crystal, method, remark, estimated optical band gap (Tauc) [eV]
amorphous zinc tungsten indium oxide (Zn0.57W0.22In0.21O1.545), ML-r2SCAN with HSE06's shift, a learned potential made the glass; this method failed a lab check, 3.5
amorphous tantalum hafnium zirconium oxide (Ta0.65Hf0.18Zr0.17O2.325), ML-r2SCAN with HSE06's shift, a learned potential made the glass; this method failed a lab check, 4.7
amorphous Ti75Hf19N6 oxide, ML-r2SCAN with HSE06's shift, a learned potential made the glass; this method failed a lab check, 4.0
a-Si-Hf-Ge-O (cation ratio Si:Hf:Ge = 68:20:12), ML-r2SCAN with HSE06's shift, a learned potential made the glass; this method failed a lab check, 6.2
amorphous Sn53Se28Si19 oxide, ML-r2SCAN with HSE06's shift, a learned potential made the glass; this method failed a lab check, 3.3
amorphous hafnium lanthanum silicon titanium oxide (Hf0.37La0.25Si0.2Ti0.18O1.875), ML-r2SCAN with HSE06's shift, a learned potential made the glass; this method failed a lab check, 4.5
amorphous Ge89Co11 oxide, ML-r2SCAN with HSE06's shift, a learned potential made the glass; this method failed a lab check, 4.7
"a-As-Se-Sb (34 at.% Se and 22 at.% Sb, balance As)", ML-r2SCAN with HSE06's shift, a learned potential made the glass; this method failed a lab check, 0.9
"a-HfLuAlON (33.8 at.% Hf, 3.1 at.% Lu, 2.4 at.% Al, 30.3 at.% O and 30.3 at.% N)", ML-r2SCAN with HSE06's shift, a learned potential made the glass; this method failed a lab check, 3.3
amorphous Ge28Al27Se45, ML-r2SCAN with HSE06's shift, a learned potential made the glass; this method failed a lab check, 1.4
amorphous Ge77Ti14B9 oxynitride with 44% N, ML-r2SCAN with HSE06's shift, a learned potential made the glass; this method failed a lab check, 3.3
amorphous silicon boron barium oxide (Si0.79B0.13Ba0.08O1.855), ML-r2SCAN with HSE06's shift, a learned potential made the glass; this method failed a lab check, 7.0
amorphous tantalum barium oxide (Ta0.98Ba0.02O2.47), ML-r2SCAN with HSE06's shift, a learned potential made the glass; this method failed a lab check, 4.7
amorphous strontium tantalum oxide (Sr0.56Ta0.44O1.66), ML-r2SCAN with HSE06's shift, a learned potential made the glass; this method failed a lab check, 5.2
amorphous yttrium hafnium oxide (Y0.67Hf0.33O1.665), ML-r2SCAN with HSE06's shift, a learned potential made the glass; this method failed a lab check, 5.4
amorphous Hf73Zr15Ca12 oxynitride with 37% N, ML-r2SCAN with HSE06's shift, a learned potential made the glass; this method failed a lab check, 3.4